- Pnma Co2Si(001) on Fdd2 Ba3P4(010): ML-r2SCAN+rVV10 with HSE06 band edges (remark: this method failed a lab check) Schottky barrier height for electrons 0.47 eV
- Cr₂AlC(10-10) deposited on YInO₃(10-10): ML-r2SCAN+rVV10 with HSE06 band edges (remark: this method failed a lab check) Schottky barrier height for electrons 0.31 eV
- Cmcm TiSi2(021) on P-4m2 AlGaAs2(100) [zincblende (110)]: ML-r2SCAN+rVV10 with HSE06 band edges (remark: this method failed a lab check) Schottky barrier height for electrons 0.70 eV
- Fm-3m Ag(110) on P-31m PbSb2O6(10-11): ML-r2SCAN+rVV10 with HSE06 band edges (remark: this method failed a lab check) Schottky barrier height for electrons 1.00 eV
- 1T'-MoTe₂(001) deposited on KO(010), lattice match 4: ML-r2SCAN+rVV10 with HSE06 band edges (remark: this method failed a lab check) Schottky barrier height for electrons 3.32 eV
- TiSb₂(101) deposited on ZnSb₂O₆(100): ML-r2SCAN+rVV10 with HSE06 band edges (remark: this method failed a lab check) Schottky barrier height for electrons -0.46 eV
- SiTe₂(10-10) deposited on SrTa₂O₆(100): ML-r2SCAN+rVV10 with HSE06 band edges (remark: this method failed a lab check) Schottky barrier height for electrons 1.44 eV
- TbAs(100) deposited on NdCuS₂(011): ML-r2SCAN+rVV10 with HSE06 band edges (remark: this method failed a lab check; 4f levels left out) Schottky barrier height for electrons 0.78 eV
- Ti₃Al(10-10) deposited on Ag₂GeS₃(100): ML-r2SCAN+rVV10 with HSE06 band edges (remark: this method failed a lab check) Schottky barrier height for electrons 0.61 eV
- Nb₄O₅(100) deposited on ScAuSn(110): ML-r2SCAN+rVV10 with HSE06 band edges (remark: this method failed a lab check) Schottky barrier height for electrons 0.21 eV
- HgIn(10-14) deposited on CaZn₂P₂(0001): ML-r2SCAN+rVV10 with HSE06 band edges (remark: this method failed a lab check) Schottky barrier height for electrons 0.99 eV
- CuAl₂(110) deposited on Bi₂O₃(010): ML-r2SCAN+rVV10 with HSE06 band edges (remark: this method failed a lab check) Schottky barrier height for electrons 0.80 eV
- VB(010) deposited on orthorhombic SrZrO₃(010): ML-r2SCAN+rVV10 with HSE06 band edges (remark: this method failed a lab check) Schottky barrier height for electrons 1.52 eV
- R-3m Sb(0001) on F-43m BN(111)A, fit 2: ML-r2SCAN+rVV10 with HSE06 band edges (remark: this method failed a lab check) Schottky barrier height for electrons 2.97 eV
- AuZn(100) deposited on NdNbO₄(010): ML-r2SCAN+rVV10 with HSE06 band edges (remark: this method failed a lab check; 4f levels left out) Schottky barrier height for electrons 0.60 eV
- R-3c Ti2O3(11-20) on Pnma MoO3(100): ML-r2SCAN+rVV10 with HSE06 band edges (remark: this method failed a lab check) Schottky barrier height for electrons 0.20 eV